compound, space group, theory, B_0 [GPa]
Y₂Hf₃O₈Cl₂, Pbcn, ML-r2SCAN+rVV10, 82
Rb2MgZnF6, P4/mmm, ML-r2SCAN, 77
Dy6CaSi2, P-1, ML-r2SCAN+rVV10, 50.0
Mn₂₃In₈N₈, F4̄3m, ML-PBEsol, 184
Na2Pd3Sb2O12, Pm, ML-r2SCAN+rVV10, 80
Os2SnSi, Fm-3m, ML-r2SCAN, 253
Li₃RhAl₄, Im3̄m, ML-r2SCAN, 85
Li₃Sr₂USe₆, C2/m, ML-r2SCAN+rVV10, 38.0
Lu₄GeC₂, R3̄m, ML-r2SCAN+D4, 89
Ca₃NiAg, P2₁/m, ML-r2SCAN, 32.7
CdCN₃H₆Cl₃, C2/c, ML-r2SCAN+rVV10, 22.5
Er₂V₆Si₃B₉Rh₁₈, R3̄m, ML-r2SCAN, 238